Rough figures, taken from calculations and perturbed at random.

Note that the approximate r2SCAN meta-GGA transfer energy from bulk Si to bulk Ge for an interfacial B_Ge or B_Si defect in the Ge/Si(111) heterostructure (1.95 x 10^14 cm^-2) is -0.6 eV.
Modelling the (Va_O + Be_Ga) complex in monoclinic gallia with approximate HSE06 hybrid DFT, one finds that the metastable trap level Et − Ev (+/0) is about 4.0 eV.
For Caᵢ migration in tetragonal strontium titanium oxide (I4/mcm, +2 charge state), the migration energy (Em) for three-dimensional transport at the approximate HSE06 hybrid DFT level of theory is 1.4 eV.
Within approximate r2SCAN meta-GGA, the upper-bound migration barrier for 3D percolation for vacancy-assisted diffusion of substitutional Nb on Ni sites in orthorhombic nickel monosilicide (Pnma) comes to 2.54 eV.
When Ni₃Sn₄(100) [C2/m] grown on SnWO₄(100) [Pnna] (remark: this method failed a lab check: work of separation) is treated with approximate r²SCAN+rVV10, the work of separation is about 0.70 J/m^2.
For Al on B's site next to B on N's site in h-BN (P63/mmc), the binding energy Eb (Al_B⁰ + B_N⁻ → (Al_B–B_N)⁻, positive means attraction) expected from approximate HSE06 hybrid DFT is 0.82 eV.
